Neural-network predictions for real and hypothetical materials (not first-principles results)

With ML-r²SCAN, we obtain for amorphous Zr61Si27Sr12 oxide (remark: a learned potential made the glass) a static dielectric constant of 15.
With ML-r2SCAN+rVV10, we obtain for amorphous Hf53Sc42Al5 oxynitride with 50% N (remark: a learned potential made the glass) a formation energy of -2.7 eV/atom.
Calculations on the Al2O3–Mg3Al interface with ML-r²SCAN (remark: a learned potential made the glass) yield a unrelaxed work of separation of 1.6 J/m².
Calculations on NaLu6Sn2N9 [P-31m] (carriers: electrons) with ML-HSE06 with spin-orbit coupling where it matters, over all directions yield a mean electron effective mass of 0.4 m_e.
With ML-r²SCAN, we obtain for the (01-11) surface of Mg2Hf2HgB7 [P-3m1] a work function of 4.0 eV.
With ML-r²SCAN, we obtain for Ti-B-Zr metallic glass (24 at.% B and 19 at.% Zr, balance Ti) (remark: a learned potential made the glass; the modulus is about 15% above a fully relaxed glass's) a Young's modulus of 118 GPa.
Calculations on CaZn4S5 [P3m1] with ML-HSE yield an electronic permittivity of 4.9.
Calculations on the K_Ba defect in BaEu2F8 [C2/m] (defect formation energy minimized over growth conditions) with ML-r2SCAN with HSE06 band edges (remark: further charges may be stable) yield a formation energy with Fermi level in mid gap of -0.3 eV.
With ML-r2SCAN+rVV10, without spin-orbit coupling, averaged at 300 K, over all directions, we obtain for Ag3Pr2LaO6 [C2/c] a mean hole mass of 2.9 mₑ.
With ML-HSE, we obtain for the (011) surface of inverse spinel NiGa2O4 [Imma] (from the bulk band edges) an ionization energy of 5.9 eV.
With ML-r²SCAN, we obtain for Sr3TaAl18Cu [Fd-3m] a bulk modulus of 75 GPa.
With ML-r2SCAN+rVV10 with HSE06 band edges, we obtain for Fm-3m Ir2P(110) on R-3m B6P(10-11) (remark: this method failed a lab check) an electron barrier of 1.7 eV.